Estimated by a model fitted to DFT

[ML-r2SCAN+rVV10] Pmmn Ag3Sn(021) on I4/m Ti5Te4(110): ideal work of separation = 0.85 J/m²
[ML-r2SCAN+rVV10] CuAu(110) [P4/mmm]/Pd(111) [Fm-3m]: ideal work of separation = 3.33 J/m²